Approximate values: calculated results with some random noise added.

The approximate r2SCAN meta-GGA number for the (2 0 -1) in-plane migration barrier (upper bound) of vacancy-assisted diffusion of substitutional calcium on gallium sites in β-gallium oxide (q=-4) (remark: The guest and the vacancy have formal charges of one sign, so they may repel, and be kept together only by the definition; In r2SCAN a form with the empty site further from the guest, or the host further rearranged, lies up to 0.5 eV below the lowest compact form; The r2SCAN search in 90 sites also met a path whose top is at only about 1.8 eV) is about 2.57 eV.
With the approximate r2SCAN+rVV10 with HSE06 band edges functional, the electron barrier from the bottom layer into the top layer for LaOCl on arsenene works out to 1.27 eV.
Going by approximate r2SCAN meta-GGA, the hole barrier from Ge into Si for the junction formed by a layer of Ge on (001)-oriented Si should be about 1.0 eV.
For reference, the approximate HSE06 hybrid DFT pairing energy for Fermi level at the conduction band minimum (energy cost of separating the pair) for the magnesium–yttrium complex (Mg<sub>Hf</sub>–Y<sub>Hf</sub>) in ferroelectric orthorhombic hafnium oxide is about -0.1 eV.
